Estimates from a network trained on simulations for materials that may not exist

monoclinic BaMoF7 in P2_1/m by ML-r2SCAN+U (remark: without LO-TO splitting) => top zone-centre optical mode 661 cm-1
triclinic Mg3Tl4IBrF10 in P1 by ML-r2SCAN+rVV10 => CBM effective mass 0.57 m_e